Surrogate-model predictions

Task: estimate the surrogate HSE06 result for Na on Ga's site next to P on N's site in wurtzite GaN (P63mc).
Answer: binding energy E_b (neutral pair from neutral constituents, > 0 is attractive) 1.15 eV